Machine-learning estimates, not calculations

According to ML-estimated r2SCAN, Zr in interstitial configuration in charge state +2 in ZnTe (zinc-blende) has a kinetic barrier to long-range diffusion of 1.5 eV.

According to ML-r2SCAN, the 0 state of Ga-site W with an adjacent Ga vacancy in zinc-blende GaSb has a kinetic barrier to long-range diffusion of 1.95 eV.